Ba₃ZnSe₄ [#123], (210) surface, from the bulk band edges by ML-DFT-r2SCAN -> electron affinity (EA) 2.6 eV
RaSc₂Al₂O₇ [#1], (100) surface, from the bulk band edges by ML-DFT-HSE06 -> electron affinity (EA) 0.1 eV
Ca3In2As4 [C2/c], (001) surface, from the bulk band edges by ML-r2SCAN+rVV10 -> electron affinity (EA) 2.6 eV
Na₂SrSn [#9], (021) surface, from the bulk band edges by ML-DFT-HSE06 -> electron affinity (EA) 2.1 eV
Y₃CuGeS₇ [#173], (101̄0) surface, from the bulk band edges by ML-DFT-r2SCAN -> electron affinity (EA) 3.6 eV
RbMgAuS2 [Cmme], (201) surface, from the bulk band edges by ML-r2SCAN+rVV10 -> electron affinity (EA) 2.3 eV
Rb₃SbSe₃ [#198], (210) surface, from the bulk band edges by ML-r2SCAN+rVV10 -> electron affinity (EA) 1.7 eV
BiAlF₆ [#148], (112̄0) surface, from the bulk band edges by ML-DFT-HSE06 -> electron affinity (EA) 2.8 eV
Ag2MgSnSeS3 [Cm], (111) surface, from the bulk band edges by ML-DFT-HSE06 -> electron affinity (EA) 4.8 eV
Zr(PO₄)F [#12], (110) surface, from the bulk band edges by ML-DFT-r2SCAN -> electron affinity (EA) 3.9 eV
WO₃ [#19], (120) surface, from the bulk band edges by ML-DFT-HSE06 -> electron affinity (EA) 6.4 eV
Cs₂TaF₆ [#164], (011̄1) surface, from the bulk band edges by ML-DFT-HSE06 -> electron affinity (EA) 1.4 eV
Cu2CdSiTe2Se2 [Fmm2], (131) surface, from the bulk band edges by ML-r2SCAN+rVV10 -> electron affinity (EA) 4.5 eV
MgCuP₄O₁₂ [#15], (201) surface, from the bulk band edges by ML-DFT-r2SCAN -> electron affinity (EA) 6.4 eV
BaSrP₂O₇ [#62], (001) surface, from the bulk band edges by ML-DFT-r2SCAN -> electron affinity (EA) 0.0 eV
VTaO₅ [#15], (100) surface, from the bulk band edges by ML-DFT-r2SCAN -> electron affinity (EA) 5.8 eV